Compound, Theory, Remark, Electron barrier [eV]
GaTe monolayer supported on NbS2, ML-r2SCAN+rVV10 with HSE06 band edges, this method failed a lab check, 1.80
PdSe2 monolayer supported on ZrSiSe, ML-r2SCAN+rVV10 with HSE06 band edges, this method failed a lab check, 1.24
PbI2 monolayer supported on Zn(10-10), ML-r2SCAN+rVV10 with HSE06 band edges, this method failed a lab check, 0.01
GeSe monolayer supported on Zn(10-10), ML-r2SCAN+rVV10 with HSE06 band edges, this method failed a lab check, 0.85
antimonene monolayer supported on NiSi2(111), ML-r2SCAN+rVV10 with HSE06 band edges, this method failed a lab check, 0.89
PdS2 monolayer supported on Y(0001), ML-r2SCAN+rVV10 with HSE06 band edges, this method failed a lab check, 1.17
WS2 monolayer supported on NbN(100), ML-r2SCAN+rVV10 with HSE06 band edges, this method failed a lab check, 0.24
MoSSe monolayer (Se side down) supported on Ti(10-11), ML-r2SCAN+rVV10 with HSE06 band edges, this method failed a lab check, 0.94
monolayer PdSe2 on ZrSiS, ML-r2SCAN+rVV10 with HSE06 band edges, this method failed a lab check, 1.10
BiOCl monolayer supported on Mo(110), ML-r2SCAN+rVV10 with HSE06 band edges, this method failed a lab check, -0.43
SnS monolayer supported on Ti(0001), ML-r2SCAN+rVV10 with HSE06 band edges, this method failed a lab check, 1.06
PbI2 monolayer supported on Ru(0001), ML-r2SCAN+rVV10 with HSE06 band edges, this method failed a lab check, 0.02